Estimates for ideal, clean interfaces

[ML-predicted r2SCAN+rVV10] A15 Nb3Au (100)/trigonal Ag2F (10-10) junction: work of separation W_sep = 3.17 J/m²
[ML-predicted r2SCAN+rVV10] bcc V (100)/orthorhombic Rb2P3 (111) junction (remark: this method failed a lab check: work of separation): work of separation W_sep = 2.4 J/m²
[ML-predicted r2SCAN+rVV10] I4/mcm Ta2Si(101) on R-3m RbLuO2(10-14) (remark: this method failed a lab check: work of separation): work of separation W_sep = 1.02 J/m²
[ML-predicted r2SCAN+rVV10] orthorhombic CaTi2O4 (001)/fcc Pd (100) junction: work of separation W_sep = 2.25 J/m²
[ML-predicted r2SCAN+rVV10] Fm-3m NdTe(100) on C2/m Nb2Se(100): work of separation W_sep = 1.24 J/m²
[ML-predicted r2SCAN+rVV10] cubic Xe (111)/β-K2SO4 (001) junction: work of separation W_sep = 0.12 J/m²
[ML-predicted r2SCAN+rVV10] face-centered cubic Ni (110)/hexagonal GaN (11-20) junction (remark: this method failed a lab check: work of separation): work of separation W_sep = 2.37 J/m²
[ML-predicted r2SCAN+rVV10] cubic C (100)/cubic MgAl2O4 (100) junction: work of separation W_sep = 2.42 J/m²
[ML-predicted r2SCAN+rVV10] C2/m NbSb2(001) on P-6m2 LiPd(0001): work of separation W_sep = 2.89 J/m²
[ML-predicted r2SCAN+rVV10] Ca (111)/YB2 (10−11) (remark: this method has passed no lab check, and failed one on pairs that react): work of separation W_sep = 1.65 J/m²
[ML-predicted r2SCAN+rVV10] rhombohedral PdCoO2 (01-15)/α-Ti3SiC2 (0001) junction: work of separation W_sep = 5.12 J/m²
[ML-predicted r2SCAN+rVV10] tetragonal TiGa3 (001)/cubic Nb3Pt (111) junction: work of separation W_sep = 3.55 J/m²